Surrogate-model predictions

α-quartz silicon(IV) oxide in P3₂21, #154, silicon-site phosphorus adjacent to oxygen-site sulfur
functional: surrogate hybrid DFT (HSE06)
association energy (positive if bound) for neutral pair from neutral constituents: 0.74 eV

monoclinic hafnium(IV) oxide in P2₁/c, #14, hafnium-site lutetium adjacent to a cobalt interstitial
functional: ML-predicted hybrid DFT (HSE06)
association energy (positive if bound) for Lu(Hf)¹⁻ + Coᵢ²⁺ ⇌ (Lu(Hf)–Coᵢ)¹⁺: 0.66 eV

monoclinic gallium sesquioxide, gallium-site lanthanum adjacent to gallium-site lithium
functional: estimated hybrid DFT (HSE06)
association energy (positive if bound) for La(Ga)⁰ + Li(Ga)⁰ ⇌ (La(Ga)–Li(Ga))⁰: 1.09 eV

wurtzite aluminium nitride in P6₃mc, #186, aluminum-site hafnium adjacent to aluminum-site lanthanum
functional: estimated hybrid DFT (HSE06)
association energy (positive if bound) for Hf(Al)¹⁻ + La(Al)⁰ ⇌ (Hf(Al)–La(Al))¹⁻: 0.61 eV

α-germanium, substitutional indium dopant adjacent to a carbon interstitial
functional: ML-estimated hybrid DFT (HSE06)
association energy (positive if bound) for In(Ge)¹⁻ + Cᵢ¹⁺ ⇌ (In(Ge)–Cᵢ)⁰: 0.76 eV

rutile titanium(IV) oxide in P4₂/mnm, #136, titanium-site indium adjacent to titanium-site lanthanum
functional: surrogate hybrid DFT (HSE06)
association energy (positive if bound) for In(Ti)¹⁻ + La(Ti)¹⁺ ⇌ (In(Ti)–La(Ti))⁰: 0.38 eV

wurtzite GaN in P63mc, B on Ga's site next to Lu on Ga's site
functional: ML-estimated hybrid DFT (HSE06)
association energy (positive if bound) for B(Ga)⁰ + Lu(Ga)⁰ ⇌ (B(Ga)–Lu(Ga))⁰: 0.3 eV

monoclinic indium gallium zinc oxide in P2/m, #10, indium-site aluminum adjacent to zinc-site beryllium, modeled as an ordered alloy
functional: surrogate hybrid DFT (HSE06)
association energy (positive if bound) for neutral pair from neutral constituents: -0.05 eV

diamond cubic Si in Fd-3m, Hf on Si's site next to interstitial O
functional: ML-estimated hybrid DFT (HSE06)
association energy (positive if bound) for Hf(Si)⁰ + Oᵢ⁰ ⇌ (Hf(Si)–Oᵢ)⁰: 0.38 eV

C in Fd-3m, P on C's site next to interstitial Ni
functional: ML-hybrid DFT (HSE06)
association energy (positive if bound) for P(C)⁰ + Niᵢ¹⁻ ⇌ (P(C)–Niᵢ)¹⁻: 2.24 eV

2H-MoS2 in P63/mmc, interstitial H next to interstitial O
functional: estimated hybrid DFT (HSE06)
association energy (positive if bound) for neutral pair from neutral constituents: 0.31 eV

tetragonal strontium titanium trioxide, lithium interstitial adjacent to a lithium interstitial
functional: ML-hybrid DFT (HSE06)
association energy (positive if bound) for Fermi energy at mid-gap: -0.03 eV

sinoite (disilicon dinitride oxide), silicon-site magnesium adjacent to a potassium interstitial
functional: ML-predicted hybrid DFT (HSE06)
association energy (positive if bound) for neutral pair from neutral constituents: 6.24 eV

B4 zinc monoxide, zinc-site copper adjacent to zinc-site titanium
functional: ML-predicted hybrid DFT (HSE06)
association energy (positive if bound) for Cu(Zn)⁰ + Ti(Zn)²⁺ ⇌ (Cu(Zn)–Ti(Zn))²⁺: 0.16 eV

zinc-blende InP in F-43m, Ge on In's site next to interstitial O
functional: ML-estimated hybrid DFT (HSE06)
association energy (positive if bound) for Fermi energy at mid-gap: 0.23 eV

monoclinic hafnium zirconate in Pc, #7, zirconium-site copper adjacent to a sodium interstitial, modeled as an ordered alloy
functional: ML-predicted hybrid DFT (HSE06)
association energy (positive if bound) for Cu(Zr)¹⁺ + Naᵢ¹⁺ ⇌ (Cu(Zr)–Naᵢ)²⁺: 0.54 eV

zinc-blende GaAs in F-43m, Mg on Ga's site next to interstitial Fe
functional: ML-predicted hybrid DFT (HSE06)
association energy (positive if bound) for Mg(Ga)¹⁻ + Feᵢ¹⁺ ⇌ (Mg(Ga)–Feᵢ)⁰: 0.5 eV

h-boron nitride in P6₃/mmc, #194, boron-site calcium adjacent to a carbon interstitial
functional: surrogate hybrid DFT (HSE06)
association energy (positive if bound) for Ca(B)¹⁻ + Cᵢ²⁻ ⇌ (Ca(B)–Cᵢ)³⁻: -0.17 eV

zinc-blende GeSi in F4̄3m, #216, germanium-site phosphorus adjacent to germanium-site yttrium, modeled as an ordered alloy
functional: surrogate hybrid DFT (HSE06)
association energy (positive if bound) for P(Ge)¹⁺ + Y(Ge)⁰ ⇌ (P(Ge)–Y(Ge))¹⁺: 0.36 eV

bixbyite In2O3 in Ia-3, Te on O's site next to Zn on In's site
functional: surrogate hybrid DFT (HSE06)
association energy (positive if bound) for neutral pair from neutral constituents: 1.67 eV

monoclinic zirconium(IV) oxide, zirconium-site antimony adjacent to zirconium-site tantalum
functional: ML-hybrid DFT (HSE06)
association energy (positive if bound) for Sb(Zr)¹⁻ + Ta(Zr)⁰ ⇌ (Sb(Zr)–Ta(Zr))¹⁻: 0.1 eV

fluorite calcium difluoride, calcium-site aluminum adjacent to a carbon interstitial
functional: ML-estimated hybrid DFT (HSE06)
association energy (positive if bound) for neutral pair from neutral constituents: 4.2 eV

HfSiO4 in I41/amd, Ge on Si's site next to Se on O's site
functional: ML-predicted hybrid DFT (HSE06)
association energy (positive if bound) for Ge(Si)²⁻ + Se(O)⁰ ⇌ (Ge(Si)–Se(O))²⁻: 0.98 eV

α-Al2O3 in R-3c, interstitial Fe next to interstitial Na
functional: surrogate hybrid DFT (HSE06)
association energy (positive if bound) for Feᵢ¹⁺ + Naᵢ¹⁺ ⇌ (Feᵢ–Naᵢ)²⁺: -0.24 eV